Estimates, from a fitted model

For each compound: ML-estimated volume per atom [Å³]; ML-estimated formation enthalpy [eV per atom]; ML-estimated melting point T_m [kelvins]; ML-estimated hardness H [gigapascals]; ML-estimated incompressibility [GPa]
KHfFeF7 is 14.34 -3.39 1200 3.1 60
LiSrGaS3 is 21.6 -1.62 1300 2.9 46.7
Ge₀.₁Ga₀.₉ is 18.55 -0.05 420 2.1 60
LuMo6O8 is 12.03 -1.96 1800 11 176
Ti₁₁Os₄ is 15.83 -0.39 2000 6.2 175
Cd₆C₂O₇ is 13.72 -1.23 1400 3.3 94
LiAl₇S₁₁ is 18.48 -1.38 1300 4.2 75
RbLu3EuCl12 is 28.2 -2.58 980 1.2 26.9
K₂B₂Bi₂O₇ is 15.04 -2.02 1100 3.2 42.3
NaH4SeNO4 [Pna21] is 11.17 -0.93 530 1.1 21.3
CoAsH₄SO₄ is 10.89 -0.98 650 2.2 35.7
Y₂Fe(SO₄)₂(TiO₃)₂ is 12.44 -2.66 1400 5.8 98
Zn₂BiAsO₆ is 13.13 -1.58 1200 4.4 80
Fe₂H₁₃I₂C₆NO₁₁ is 12.49 -0.83 570 1.9 17.4
Nd0.08La0.92Br3 is 30.9 -2.35 1000 0.79 30.8
AsCl6OPS is 26.2 -0.80 300 0.75 8.6
MgO13 is 14.27 -0.28 360 2.1 13.2
K2Co3H10Cr3O18 is 11.10 -1.42 800 2.8 36.5
HfMn6Ge6 is 14.17 -0.28 1500 8.0 145
K₂H₂₀N₄O₁₇ is 9.87 -0.75 390 0.38 15.7
CaNb2Ni2O8 is 11.26 -2.51 1900 9 157
Zr₆FeSi₂ is 19.35 -0.62 2000 10 120
In9Ho11Ag4 is 25.0 -0.53 1400 2.7 65
CsAlCaF₆ is 15.67 -3.87 1200 2.7 45.2
C₃Cl₂H₁₂PtSe₂ is 12.19 -0.26 400 1.1 12.8
SeNa₄ is 30.1 -0.68 790 0.34 15.4
KPr₅O₂Cl₁₀ is 24.7 -2.89 1200 2.0 42.0
GdH₁₈Br₃O₉ is 11.28 -1.23 540 0.9 22.9
Nb₆Si₂B is 15.49 -0.60 2600 17 208
BiNaP₂S₆ is 22.9 -0.53 870 1.7 26.3
Li₁₁O₃ is 12.78 -1.20 870 1.1 32.5
K3AgFeCl6 is 26.1 -1.68 750 0.9 23.4